Surrogate-model predictions

## rhombohedral LaAlO3, complex of a Hf_Al substitution and tantalum on the aluminum site
surrogate HSE06 results
binding energy (positive if they attract) (Hf_Al(+1) + Ta_Al(+2) → Hf_Al–Ta_Al(+3)): -0.15 eV

## wurtzite GaN in P63mc, Ba_Ga substitutional defect and the Ge-on-Ga substitution on neighbouring sites
ML-predicted HSE06 results
energy released by the reaction Ba_Ga(0) + Ge_Ga(+1) → Ba_Ga–Ge_Ga(+1): 0.32 eV

## polar orthorhombic HfO2, C_O-Fe_i complex
ML-HSE06 results
fixed-charge binding energy (q = +6): -0.23 eV

## anatase TiO2, single Te atom replacing O next to the Nb-on-Ti substitution
surrogate HSE06 results
remark: shallow levels aren't counted
E_C − ε(+8/+7): 3.18 eV

## 4H-SiC in P63mc, Al_Si-Sn_C pair
ML-predicted HSE06 results
remark: shallow levels aren't counted
ε(+2/+1) − E_V: 0.06 eV

## HfZrO4 in Pc, La occupying one Hf site adjacent to the Mn-on-Hf substitution, an ordered alloy
ML-predicted HSE06 results
remark: shallow levels aren't counted
thermodynamic charge transition level (-2/-3) from the valence band: 3.07 eV

## bulk hexagonal BN, O atom occupying a N site paired with Sc at a B site
estimated HSE06 results
remark: shallow levels aren't counted
ε(0/-1) measured down from the conduction band edge: 0.55 eV

## rutile SnO2 in P42/mnm, C_Sn substitutional defect directly beside the Ni interstitial
estimated HSE06 results
remark: shallow levels aren't counted
depth of the +3/+2 level below the CBM: 2.72 eV

## quartz-type GeO2, Na atom at an interstitial site beside Y at a Ge site
ML-predicted HSE06 results
neutral binding energy: 4.72 eV

## 2H-MoS2 in P63/mmc, complex of Te substituting for S and Ti in place of one Mo atom
estimated HSE06 results
remark: shallow levels aren't counted
transition level above valence band (0/-1): 0.29 eV

## diamond cubic Si in Fd-3m, interstitial Li next to interstitial Si
estimated HSE06 results
remark: shallow levels aren't counted
thermodynamic 0/-1 level above the valence band: 0.88 eV

## A-type La2O3, Nb substituting for La in the first coordination shell of Mg at a site normally held by La
estimated HSE06 results
remark: shallow levels aren't counted
-1/-2 level relative to the VBM: 5.05 eV

## ZrSiO4 in I41/amd, As_O-Sc_Si pair
estimated HSE06 results
association energy for As_O(+2) + Sc_Si(-1) → As_O–Sc_Si(+1): 1.61 eV

## α-quartz SiO2, Li_i defect and a single As atom replacing Si on neighbouring sites
estimated HSE06 results
binding energy with the Fermi level at the conduction band's bottom: 0.74 eV

## HfSiO4, interstitial Se atom in charge state +2, zircon-type
ML-predicted r2SCAN results
migration barrier: 0.75 eV

## 2H-WSe2 in P63/mmc, Cl_Se-Ga_W pair
ML-estimated HSE06 results
remark: shallow levels aren't counted
position of the -1/-2 level above the VBM: 0.7 eV

## alpha-Al2O3 in R-3c, 1NN complex of Hf occupying one Al site with a single Fe atom replacing Al
ML-estimated HSE06 results
energy gain upon Fe_Al(-2) + Hf_Al(-1) → Fe_Al–Hf_Al(-3): 0.83 eV

## Mo in Im-3m, In hopping via vacancies, bcc, on Mo's site, paired with a vacancy of Mo
estimated r2SCAN results
energy barrier for diffusion (excluding formation): 1.7 eV

## zinc-blende GaP, Al on Ga's site next to Ga on P's site
ML-HSE06 results
binding energy in the neutral charge state: 0.14 eV

## ZrO2 in P42/nmc, interstitial As diffusion, tetragonal, charge -1
ML-predicted r2SCAN results
diffusion barrier: 0.86 eV

## BeO, vacancy-assisted As on O sites (with V_O) with charge +3, wurtzite
ML-estimated r2SCAN results
hopping barrier for long-range diffusion: 2.97 eV

## β-Ga2O3 in C2/m, nearest-neighbor pair of substitutional Re on the Ga sublattice and Hf at a Ga site
estimated HSE06 results
remark: shallow levels aren't counted
energy of the +3/+2 transition above the valence band top: 2.13 eV

## bixbyite In2O3 in Ia-3, Nb-on-In substitution in the first coordination shell of a single B atom replacing In
estimated HSE06 results
remark: shallow levels aren't counted
ε(+3/+2) referenced to the valence band edge: 0.15 eV

## β-Si3N4, nearest-neighbour pair of Na substituting for Si and the C-on-Si substitution
ML-HSE06 results
remark: shallow levels aren't counted
ε(0/-1) − E_V: 1.32 eV

## wurtzite ZnO in P63mc, Zn vacancy beside Ag replacing a Zn atom
estimated HSE06 results
remark: shallow levels aren't counted
transition level below conduction band (-1/-2): 1.31 eV

## AlN in P63mc, migration of interstitial molybdenum, wurtzite, charge 0
estimated r2SCAN results
energy barrier for diffusion (excluding formation): 2.41 eV

## zinc-blende GaAs, interstitial K immediately neighbouring the O_i defect
ML-HSE06 results
binding energy with pair and constituents neutral: 0.27 eV

## Y2O3 in Ia-3, interstitially diffusing Pt in the +4 charge state, bixbyite
surrogate r2SCAN results
kinetic barrier to long-range diffusion: 1.86 eV

## CaF2 in Fm-3m, O substituting for F immediately neighbouring Re on the Ca sublattice
surrogate HSE06 results
binding energy in the neutral charge state: 3.78 eV

## zinc-blende ZnSe in F-43m, single Be atom replacing Zn next to one Be atom in place of a host Zn atom
ML-estimated HSE06 results
neutral binding energy: 0.01 eV

## fcc Rh, Bi_Rh + V_Rh complex
surrogate r2SCAN results
activation energy for migration: 2.06 eV

## sinoite (Si2N2O), silicon vacancy beside a Ge_Si substitution
ML-predicted HSE06 results
energy released by the reaction Ge_Si(0) + v_Si(0) → Ge_Si–v_Si(0): 0.42 eV